Estimated by a model fitted to DFT

Task: estimate the ML-r2SCAN+rVV10 result for cubic TiIr3 (110)/α-CdP2 (100) (remark: this method failed a lab check: work of separation).
Answer: work of separation 2.79 J/m²